Source of all values: a machine-learned model estimating the named method's output, not calculations or measurements. Some random noise has been added.

If ML-estimated r2SCAN is used for a film of Sn(100) on tugarinovite-type MoO2(-101) with 0.42 ML of N at the interface (remark: not checked against measurements), the resulting relaxed film-substrate work of separation is about 0.1 J/m².
[ML-estimated r2SCAN] The work of adhesion (energy per area to part the interface into relaxed surfaces, leaving the impurity where the energy is lower) for SiO2(101) (α-cristobalite structure) covered first with N at a dose of 7.3e14 cm^-2 and then with Co(0001) (remark: not checked against measurements) is 0.2 J/m2.
ML-estimated r2SCAN+rVV10 relaxed work of separation (cost per unit area of detaching the film, with the impurity on the more favourable face) for Pt(111) on Pt-ended PtCoO2(0001) (delafossite structure) with Cr at 12.5 atoms per nm² trapped beneath the film (remark: this method has passed no lab check, and failed one on pairs that react): 5.8 J/m2.
In ML-estimated r2SCAN+rVV10, the relaxed work of separation (cost per unit area of detaching the film, with the impurity on the more favourable face) associated with Sc(0001) on B-ended aluminium diboride-type HfB2(0001) with 0.57 ML of N between them (remark: this method has passed no lab check, and failed one on pairs that react) is 3.6 J/m2.
The ML-estimated r2SCAN+rVV10 data give the work of adhesion (energy per area to part the interface into relaxed surfaces, leaving the impurity where the energy is lower) for B-ended aluminium diboride-type HfB2(0001) covered first with 1.2e15 atoms/cm² of O and then with Ru(0001) (remark: this method has passed no lab check, and failed one on pairs that react) as 1.6 J/m².
In the ML-estimated r2SCAN+rVV10 description of TiN(001) in contact with WC-ended W2C(110) (ζ-Fe2N structure) across an interface containing H impurities at 1.1e15 cm⁻² (remark: this method has passed no lab check, and failed one on pairs that react), the film-substrate work of separation (including relaxation, with the impurity remaining on the surface where it is more stable) is 1.46 J/m2.
For the TiN(001)/C40-type TaSi2(10-11) boundary decorated with 9.9e14 Al atoms per square centimetre (remark: this method has passed no lab check, and failed one on pairs that react), we find the ML-estimated r2SCAN+rVV10 relaxed work of separation (cost per unit area of detaching the film, with the impurity on the more favourable face) to be 1.2 J/m2.
With ML-estimated r2SCAN+rVV10, the work of separation after relaxation for Nb(110) on Si-ended X1 oxyorthosilicate-type La2SiO5(010) with 0.38 ML of C where the two meet (remark: this method failed a lab check: a work of adhesion's change between two substrates) is 0.95 J/m².
Note that the ML-estimated r2SCAN+rVV10 film-substrate work of separation (including relaxation, with the impurity remaining on the surface where it is more stable) for CaZrO3(001) (orthorhombic perovskite structure) coated with W(110), with a sheet density of 7.6e14 Si atoms per cm² at the boundary (remark: this method failed a lab check: a work of adhesion's change between two substrates) is about 1.63 J/m2.
Using ML-estimated r2SCAN+rVV10, we find that the relaxed interfacial work of separation for a layer of Cu(001) on a substrate of Sr-ended cubic perovskite-type SrMoO3(001) with O at 0.69 monolayer coverage sandwiched between them (remark: this method has passed no lab check, and failed one on pairs that react) is about 2.7 J/m2.
For reference, the ML-estimated r2SCAN+rVV10 work of adhesion (energy per area to part the interface into relaxed surfaces, leaving the impurity where the energy is lower) for Mg(0001) on YSi(010) (CrB structure) with O at a coverage of 1/3 ML between them (remark: this method has passed no lab check, and failed one on pairs that react) is about 1.4 J/m2.
For a system consisting of V(110)/V-ended 211 MAX-type V2AlC(0001) with 12.2 atoms/nm² of Cl between film and substrate (remark: this method has passed no lab check, and failed one on pairs that react), the ML-estimated r2SCAN+rVV10 relaxed work of separation (impurity left on the energetically preferred surface) is 1.7 J/m2.
For the work of separation after relaxation for an interface holding S impurities at 7.2e14 cm⁻² between Sn(100) and α-MoB-type WB(110) (remark: not checked against measurements), the ML-estimated r2SCAN value is about 0.3 J/m2.
Property: work of adhesion (energy per area to part the interface into relaxed surfaces, leaving the impurity where the energy is lower); system: the CuZn(110)-on-Zr-ended 211 MAX-type Zr2SnC(0001) interface carrying 11.2 O atoms per square nanometre (remark: not checked against measurements); ML-estimated r2SCAN value: 0.2 J/m².
Applied to the Rh(001)/rutile-type TiO2(110) stack with 5.9 Si atoms per square nanometre between the layers (remark: not checked against measurements), ML-estimated r2SCAN gives the relaxed film-substrate work of separation as 1.22 J/m2.
With ML-estimated r2SCAN, the impurity-modified work of separation for an interface holding 0.86 ML of N between Pd(111) and anti-CdI2-type Ta2C(01-12) (remark: not checked against measurements) is 1.0 J/m2.
Evaluating the relaxed adhesion energy (work per area to split the interface, minimized over which surface keeps the impurity) for Co(0001) on rhombohedral oxyfluoride-type YOF(0001) with N impurities at 8.1e14 cm⁻² where the two meet (remark: this method failed a lab check: a work of adhesion's change between two substrates) with ML-estimated r2SCAN+rVV10 gives 0.6 J/m2.
Using ML-estimated r2SCAN, we find that the relaxed separation energy per unit area for a film of Ir(001) on NaF(001) (rock salt structure) with a sheet density of 1.2e15 Al atoms per cm² at the interface (remark: not checked against measurements) is about 0.28 J/m2.
